Sm2Sb3As3Pd15Ru (P4/mmm) by ML-r²SCAN (remark: 4f levels left out) -> predicted bandgap 0.00 eV
Li2PtI6O18 (P3), H at an interstitial site (H_i) by ML-DD-RSH-CAM (remark: further charges may be stable) -> transition level ε(+/0) measured from the VBM 3.00 eV
PdSn4/AlN(000-1) metal-semiconductor junction by ML-r2SCAN with HSE06 band edges (remark: this method failed a lab check) -> electron barrier height 2.96 eV
Pd3TaTi4 (P4/mmm) by ML-r²SCAN -> predicted bandgap 0.00 eV
ordered Zn0.5Hg0.5H6SeO2 (Pnma) by ML-r2SCAN+rVV10 -> predicted bandgap 2.78 eV
Ga(010) on B-ended W2B(001) (CuAl2 structure) by ML-r2SCAN+rVV10 (remark: this method failed a lab check) -> work of separation 2.55 J/m2
Zr3GaN5 (P-1) by ML-r²SCAN -> bulk modulus B 188 GPa
amorphous Sc44La32Al24 oxide by ML-r2SCAN+rVV10 (remark: a learned potential made the glass) -> ρ 4.69 g/cm^3
WB2 on BeTe(001) by ML-r2SCAN with HSE06 band edges (remark: this method failed a lab check) -> electron barrier height 1.73 eV
Ga3Ag4Ca4 (P-42c) by ML-r²SCAN -> predicted bandgap 0.00 eV
P21/m TaSe3(10-1) on F-43m GaSb(110) by ML-r2SCAN+rVV10 (remark: this method failed a lab check) -> work of separation 0.24 J/m2
amorphous Si49Mg37Ca14 oxynitride with 24% N by ML-r²SCAN (remark: a learned potential made the glass) -> static k value 8.9
CaH2(011)/SrF2(110) junction, coincidence cell 2 by ML-r2SCAN+rVV10 with HSE06 band edges -> barrier height for holes going from CaH2 to SrF2 4.67 eV
amorphous Ga32As10Se58 by ML-r2SCAN+rVV10 (remark: a learned potential made the glass) -> formation energy per atom -0.47 eV per atom
BiNiSe (P2_13) by ML-r²SCAN (remark: without LO-TO splitting) -> highest phonon wavenumber at q = 0 (without LO–TO splitting) 201 cm⁻¹
interface of AlP0.9375As0.0625 with Al0.75Ga0.25As0.8125P0.1875 on a (001) AlAs substrate by ML-HSE06+SOC (remark: this method failed a lab check) -> barrier height for electrons going from AlAs0.0625P0.9375 to Al0.75Ga0.25As0.8125P0.1875 0.46 eV